Values estimated by a neural network:

A Co dopant on a Zn site in Ag2ZnSiTe4 in I-42m was studied in ML-r2SCAN+rVV10 with HSE06 band edges (remark: further charges may be stable), where its (0/−) level relative to the valence band maximum equals 0.82 eV.